To the reader: each result here is what a machine-learned model estimates the named functional would give, not a calculation or measurement. Some random noise has been added.

Method: ML-predicted r2SCAN; property: interface segregation energy (lowest-energy interface site minus semiconductor bulk site); structure: Al substituting for Ge at the interface that Ge(100) forms with Li (remark: an idealized interface); value: -0.5 eV.
The value we adopt for the ML-predicted HSE06 pairing energy for neutral defects (positive = bound) of the complex formed by an antimony dopant on an oxygen site and a phosphorus dopant on an oxygen site in alpha-Al₂O₃ is about 2.1 eV.
If you need the relaxed work of adhesion for TiN(001)/TiO₂(100) (rutile structure) with 7.4 atoms of Mn per square nanometre between film and substrate (remark: not checked against measurements), ML-predicted r2SCAN gives 1.48 J/m^2.
The entry for an interface holding Cl at a coverage of 0.17 ML between NiAl(110) and Y-terminated YB₂(112̄1) (aluminium diboride type) (remark: not checked against measurements) records the ML-predicted r2SCAN relaxed work of separation (cost per unit area of detaching the film, with the impurity on the more favourable face) as 0.60 J/m^2.
Density functional theory with ML-predicted r2SCAN puts the best-site segregation energy for interstitial Li at the interface between Gd₃Si₅ and Si(110) (remark: an idealized interface) at -0.7 eV.
Question: For the Ge_Si substitutional defect at the interface that Si(110) forms with VGe₂ (remark: an idealized interface), what is the segregation energy (final minus initial energy as the dopant leaves the semiconductor interior for the best interface site) in ML-predicted r2SCAN? Answer: 0.3 eV.
According to ML-predicted r2SCAN, the energy of segregation (dopant at the optimal interface site minus dopant in the semiconductor) for a single Li interstitial in the interfacial region of W/Si(100) (remark: an idealized interface) equals about -0.6 eV.
This section concerns one C atom in place of a host Si atom at the buried interface of TiIr-covered Si(110) (remark: an idealized interface), whose segregation energy (energy change on moving the dopant from inside the semiconductor to its most stable interface site) in ML-predicted r2SCAN is about -0.6 eV.
Entry for an interface holding 10.5 atoms/nm² of H between La(111) and Hf-terminated SrHfO₃(010) (orthorhombic perovskite type) (remark: this method failed a lab check: a work of adhesion's change between two substrates): ML-predicted r²SCAN+rVV10 work of adhesion (energy per area to part the interface into relaxed surfaces, leaving the impurity where the energy is lower) = about 1.37 J/m^2.
The table lists the ML-predicted HSE06 binding energy (positive if they attract) (between neutral defects) for P on Al's site next to interstitial F in theta-Al2O3 (C2/m) as about 5.3 eV.
System: an interstitial Cr atom complexed with Hf at the Ge position in zinc blende Si0.5Ge0.5 (chemically ordered alloy); functional: ML-predicted HSE06; Eb for neutral defects (energy released on pairing): 1.2 eV.
For N occupying one Si site at the boundary between SiGe(100) and a film of EuSi₂ (remark: an idealized interface), the ML-predicted r2SCAN interface segregation energy (lowest-energy interface site minus semiconductor bulk site) is about -1.5 eV.
In ML-predicted HSE06, the binding energy (positive if they attract) (between neutral defects) associated with a substitutional strontium dopant paired with a substitutional chromium dopant in diamond-cubic Ge (#227) is about 1.98 eV.
Based on ML-predicted HSE06, the association energy (neutral defects, positive = bound) for a nearest-neighbor Pd(Al)–Si(O) pair in rhombohedral AlLaO3 is estimated at about 1.66 eV.
The ML-predicted r²SCAN+rVV10 number for the work of separation (relaxed separated slabs minus the joined interface, per unit area, with the impurity on its preferred side) of the Pd(111)/Al-terminated LiAlO₂(101) (γ-LiAlO2 type) boundary decorated with P at a dose of 1.2e15 cm^-2 (remark: this method failed a lab check: a work of adhesion's change between two substrates) is about 0.85 J/m^2.
